About these data: all values are estimated by a machine-learned model of the named method and are neither calculated nor measured. Some random noise has been added.

Q: What is the ML-r2SCAN segregation energy (final minus initial energy as the dopant leaves the semiconductor interior for the best interface site) for Be on the Ge sublattice at an interface site in the OsB2 (relaxed from COD 1510804)/Ge(001) stack (remark: an idealized interface)? A: -0.7 eV.
Based on ML-r2SCAN, the segregation energy (energy change on moving the dopant from inside the semiconductor to its most stable interface site) for C occupying one Ge site at the interface between Ni3Si (Cu3Au type) and Ge(110) (remark: an idealized interface) is estimated at about -0.78 eV.
What does ML-r2SCAN give for the segregation energy (final minus initial energy as the dopant leaves the semiconductor interior for the best interface site) of the Al_i defect at the interface of Ge(001) with an overlayer of Os (remark: an idealized interface)? -3.0 eV.
For the Nb interstitial at the buried interface of Cu-covered Ge(001) (remark: an idealized interface), ML-r2SCAN gives the interfacial segregation energy (energy at the preferred interface site, taking the semiconductor interior as zero) as -2.04 eV.
If you need the segregation energy (energy change on moving the dopant from inside the semiconductor to its most stable interface site) for S at an interstitial site located at the Ge(001)/NiGe (MnP type) boundary (remark: an idealized interface), ML-r2SCAN gives about -1.03 eV.
Applied to the As-on-Si substitution at an interface site in the amorphous Si0.6Ca0.4O1.16N0.29/SiGe(001) stack (remark: an idealized interface; a learned potential made the glass), ML-r2SCAN gives the segregation energy (minimum dopant energy over interface sites minus its energy within the semiconductor) as -0.5 eV.
Within the ML-r2SCAN approximation, the interface segregation energy (lowest-energy interface site minus semiconductor bulk site) for one P atom in place of a host Si atom sitting between the amorphous La0.9Ga0.1O1.5 film and the SiGe(001) surface (remark: an idealized interface; a learned potential made the glass) takes the value -0.4 eV.
In ML-r2SCAN, the best-site segregation energy associated with a substitutional C atom at the interface that Si(001) forms with CuAl (remark: an idealized interface) is -0.6 eV.
Entry for the Ru interstitial where VN meets Si(111) (remark: an idealized interface): ML-r2SCAN minimum segregation energy (interface minus semiconductor interior, at the most favourable site) = -0.32 eV.
At the ML-r2SCAN level, the best-site segregation energy for the N_i defect at the Si(110) face beneath a layer of ZrSi2 (C49) (remark: an idealized interface) is -2.1 eV.
The value we adopt for the ML-r2SCAN segregation energy (dopant energy at the best interface site minus that inside the semiconductor) of Na at an interstitial site at the interface that Si(001) forms with Cr (bcc) (remark: an idealized interface) is -1.6 eV.
With the ML-r2SCAN functional, the minimum segregation energy (interface minus semiconductor interior, at the most favourable site) for interstitial Ni placed at the LaCu2-on-Si(001) interface (remark: an idealized interface) works out to -2.8 eV.
Method: ML-r2SCAN; property: segregation energy (minimum dopant energy over interface sites minus its energy within the semiconductor); structure: the Ca5Ge3/Si(110) heterointerface hosting interstitial Ni (remark: an idealized interface); value: -1.2 eV.
For In on a host lattice site at the interface of W on SiGe(110) (remark: an idealized interface), ML-r2SCAN gives the dopant segregation energy (positive if the dopant prefers the semiconductor interior to every interface site) as -0.3 eV.
